formula	symmetry	functional	result
Tl₂B₂S₇	C2/c	ML-r2SCAN+rVV10	energy separation to the next conduction band 0.08 eV
SrCa26F54	Fm-3m	ML-r2SCAN	compressional wave velocity 6.65 km/s
MnTi₃(AsO₄)₄	Pm	ML-r2SCAN+U	v_t 3.14 km/s
MnZn2	Cmcm	ML-r2SCAN	reflectance (λ = 650 nm) 59.6 %
Y₂Sc₂Sn₂O	I4/mmm	ML-r2SCAN	DOS(E_F) (with SOC) 0.476 per eV per atom
CePO₃	P2₁/c	ML-r2SCAN+U shifted to the HSE06 gap	direct absorption edge (α = 1 μm⁻¹) 4.15 eV
Hf₂Ti₂Ag₉Sb	P1̄	ML-r2SCAN	minimum plasma energy ħω_p 1.83 eV
CsK₂SnTe₃	P2₁/c	ML-r2SCAN+rVV10 shifted to the HSE06 gap	α_dir(589 nm) 2.9 per μm
V₄Cr₃Fe₂	P3̄m1	ML-r2SCAN	minimum plasma energy ħω_p 2.48 eV
Zr₈Au	I4/mmm	ML-r2SCAN	imaginary part of the relative permittivity at 633 nm 19.8
LiFe₂I₆	C2/c	ML-r2SCANh	estimated band gap including spin-orbit coupling 1.54 eV
C₃H₅TlO₄	P2₁/c	ML-r2SCAN+rVV10 shifted to the HSE06 gap	direct absorption edge (α = 10 μm⁻¹) 5.70 eV